Machine-learning estimates for known or invented materials (not simulated directly).

1. Au2AgLiK2Cs2O4 [C2/m]: ML-r2SCAN+rVV10 electron density of states mass 2.0 m_e
2. C11H10Br2O4 [P-1]: ML-r2SCAN+rVV10 electron density of states mass 7 m_e
3. InO [R-3m]: ML-r2SCAN+rVV10 electron density of states mass 0.15 m_e
4. PuCaRb2S4 [P2/m]: ML-r2SCAN+rVV10 electron density of states mass 10 m_e
5. CsKUS4 [Cmcm]: ML-r2SCAN+rVV10 electron density of states mass 7 m_e
6. Co2SbN3 [Cmc2_1]: ML-r²SCAN electron density of states mass 1.8 m_e
7. OsDyNa4O6 [P2_1/m]: ML-r2SCAN+U electron density of states mass 11 m_e
8. Ba2Zn(CO3)2 [P21/m]: ML-r2SCAN+U electron density of states mass 1.5 m_e
9. MgVAg4O12 [C2/c]: ML-r2SCAN+U electron density of states mass 5 m_e
10. RbSbF6 [R-3]: ML-r²SCAN electron density of states mass 0.8 m_e
11. KGa4Br5 [I4/m]: ML-r2SCAN+rVV10 electron density of states mass 0.9 m_e
12. Cu7As4Rh7S43 [P1]: ML-r²SCAN electron density of states mass 3 m_e